Surrogate-model predictions for known or invented materials (not first-principles results).

Calculations on the (010) surface plane of Hf3MnO11Sr2 (space group P2_1/c) with ML-r2SCAN+U yield an isotropic surface stress f (tensile positive) of 0.77 N/m. Calculations on Li2O6PbTe (space group Pnn2) (at 300 K) with ML-r2SCAN yield an ω at 90% κ_ph accumulation of 167 1/cm. With ML-r2SCAN, we obtain for Ti3Mo2Ir (space group P4/mmm) an Im ε_inter at ħω = 0.75 eV of 57. Calculations on the Ru-Ir-Ga compound Ru4Ir3Ga (space group R-3m) with ML-r2SCAN yield a T_lum (film thickness 10 nm) of 8.9 %. Calculations on ZrTi2Bi (space group Cmcm) with ML-r2SCAN yield a real relative permittivity (n² − k²) at 633 nm of 2.7. With ML-r2SCAN+rVV10, we obtain for O9Sb8 (space group R-3m) a longitudinal speed of sound of 3.13 km s⁻¹. Calculations on CaO6PdTe (space group P-31c) with ML-r2SCAN shifted to the HSE06 gap yield a refractive index n_c at 589 nm of 2.04. With ML-HSE06 + spin-orbit coupling, we obtain for the Ge0.625Si0.375/Ge0.25Si0.75 heterojunction (substrate: Si(001)) an estimated bandgap of Si0.375Ge0.625 of 0.68 eV. With ML-r2SCAN, we obtain for the neutral molybdenum vacancy (V(Mo)) in mercury molybdenum oxide (HgMoO4) (space group C2/c) (Mo-rich) a variation of the total magnetic moment of 0.07 μB. With ML-r2SCAN+rVV10, we obtain for In8Fe2Co3Ag5Sn12 (space group P4/mmm) a −Re(ε)/Im(ε) at a wavelength of 633 nm of 0.43. With ML-r2SCAN, we obtain for Ca10Fe5Ge5N6O9Se5 (space group Cm) an amorphous limit of the lattice thermal conductivity of 1.06 W/mK. With ML-r2SCAN, we obtain for LaYMg14 (space group P-6m2) a longitudinal speed of sound of 5.07 km s⁻¹. Calculations on LaRu2B2 (space group Fddd) with ML-r2SCAN yield a ħω_p (intraband, unscreened) of 2.77 eV. With ML-r2SCAN+rVV10, we obtain for ordered CaTe0.8Se0.2 (space group Immm) a phonon cut-off frequency ν_max of 243 1/cm. With ML-DD-r2SCANH with spin-orbit coupling, we obtain for YHf2ZrN5 (space group Cmcm) an E_g^dir − E_g (DD-r2SCANH) of 0.332 eV. With ML-r2SCAN, we obtain for SrF3 (space group Pmmn) a specific heat capacity at constant volume c_V (T = 298 K) of 0.626 J/(g K). With ML-r2SCAN, we obtain for HSbTb (space group P6_3/mmc) a 13 component of the elastic stiffness tensor in Voigt notation of 36 GPa. Calculations on F2TeZn2 (space group I4/mmm) with ML-r2SCAN+rVV10 and r2SCAN yield a conduction-band polaron binding energy of 46 meV. With ML-r2SCAN, we obtain for SrLa2Nb2WO12 (space group I41/a) a Debye temperature from the first moment of the phonon density of states of 665 K. Calculations on scandium tin oxide (Sc2SnO4) (space group C2/m) with ML-r2SCAN yield a double refraction of 0.203. Calculations on the Be-Cu-Al-Sn compound Be2Cu3Al4Sn (space group R3m) with ML-HSE06 yield a ρ_calc of 4.86 g/cm3. With ML-r2SCAN+rVV10, we obtain for Cl5Cu3O (space group I4mm) a Fermi velocity v_F (rms) of 1.35 ×10⁵ m/s. With ML-r2SCAN shifted to the HSE06 gap, we obtain for zinc indium oxide (Zn2In2O5) (space group C2/c) an optical anisotropy Δn (589 nm) of 0.042. With ML-r2SCAN + spin-orbit coupling, we obtain for sodium yttrium sulfide (NaY5S8) (space group I-4) a conduction-band spin splitting of 0.0 meV.